Estimates for ideal, clean interfaces

According to surrogate r2SCAN+rVV10, the cubic Cs2SnCl6(111)/trigonal CaCd2As2(0001) interface has a work of separation of 0.34 J/m². According to surrogate r2SCAN+rVV10, the orthorhombic ZrGe2(021)/cubic LaPd3(110) interface has a work of separation of 2.91 J/m². At the surrogate r2SCAN+rVV10 level, the CrB-type TaB(111)/hexagonal Ta3AlC2(0001) interface shows a work of separation of 5.6 J/m². According to surrogate r2SCAN+rVV10, a Pt(111) coating on TiSi2(010) (C49 structure) (remark: this method has passed no lab check, and failed one on pairs that react) has a work of separation of 4.88 J/m². According to surrogate r2SCAN+rVV10, the spinel MgSc2S4(110)/cubic antiperovskite K3AuO(110) interface has a work of separation of 1.32 J/m². At the surrogate r2SCAN+rVV10 level, Cmcm ScSi(010) on Ibam Ti6Ge5(011) shows a work of separation of 2.18 J/m². At the surrogate r2SCAN+rVV10 level, Fm-3m Na2Se(110) on I-42d AgAlTe2(101) shows a work of separation of 0.62 J/m². According to surrogate r2SCAN+rVV10, I4/mmm TaNi2(001) on Cmce LaOS(201) (remark: this method failed a lab check: work of separation) has a work of separation of 1.86 J/m².